Within ML-r2SCAN meta-GGA, triclinic NdCaMo₂O₈ (P-1) is found to have a formation energy of -2.73 eV per atom.
trigonal SrMgIn₂C₂ (P-3m1) was studied in ML-r2SCAN meta-GGA, where its bulk modulus B_0 equals 66 GPa.
the orthorhombic WIr₂(031) surface (Pmmn) was studied in ML-r2SCAN meta-GGA, where its E_vac − E_F equals 5.15 eV.
Within ML-r²SCAN with HSE06's shift, amorphous La55Al29Y16 oxide (remark: a learned potential made the glass; this method failed a lab check) is found to have a predicted Tauc-plot optical bandgap of 5.37 eV.
orthorhombic K₄GeBSe₉ (I2₁2₁2₁) was studied in ML-r²SCAN+D4, where its shear modulus equals 8.2 GPa.
Hf(0001)/body-centered cubic W(111) was studied in ML-r²SCAN+rVV10 (remark: this method failed a lab check), where its interface separation energy equals 4.87 J/m².
Within ML-HSE06 with spin–orbit coupling, an InP/InAlAs (In fraction 0.3125) heterostructure, coherently strained to (001)-oriented GaAs (remark: this method failed a lab check) is found to have a conduction band lineup (In₀.₃₁₂₅Al₀.₆₈₇₅As measured from InP) of 0.42 eV.
trigonal Ag₂Sr₇O₈ (P-3m1) was studied in ML-r²SCAN+rVV10, where its bulk modulus B_0 equals 85 GPa.
monolayer SnSe2 on Al(110) was studied in ML-r²SCAN+rVV10 with HSE06 band edges (remark: this method failed a lab check), where its electron Schottky barrier equals 0.43 eV.
Within ML-r2SCAN meta-GGA, hexagonal Mg₈Ti₇BPd₈Pt₈ (P6₃mc) is found to have a bulk modulus B_0 of 150 GPa.
Within ML-r²SCAN+U, tetragonal Pb₂CdZn₃W₂O₁₂ (I4₁/acd) (at T = 300 K) is found to have a lattice thermal conductivity κ_pure of isotopically pure material of 1.22 W m⁻¹ K⁻¹.
Within ML-r2SCAN meta-GGA, the YPd₃/6H-SiC(0001) interface is found to have a specific interface energy γ_i of 1.31 J/m².
Within ML-r2SCAN meta-GGA, tetragonal Sr₂Pt₄AlSi₃ (P-4m2) is found to have a plasma energy ħω_p of 4.70 eV.
monoclinic Cu₃NiIr₅Hg (Cm) was studied in ML-r²SCAN, from the Fermi surface, where its average Drude plasma frequency equals 4.05 eV.
Within ML-r2SCAN meta-GGA, MgB3Sn (Cc) is found to have a plasma energy ħω_p of 4.44 eV.
Tl(0001) on CaTiO3(100) (orthorhombic perovskite structure) was studied in ML-r²SCAN+rVV10 with HSE06 band edges, where its electron Schottky barrier equals 0.19 eV.